Rough figures, taken from calculations and perturbed at random

With approximate HSE06, we obtain for a defect pair of Mg on the Al site and an Al vacancy (Mg_Al–V_Al) in wurtzite aluminium nitride in P6_3mc, #186 (remark: Mg_Al–v_Al can rearrange into a lower defect) a double acceptor level (-/2-) above Ev of 1.95 eV.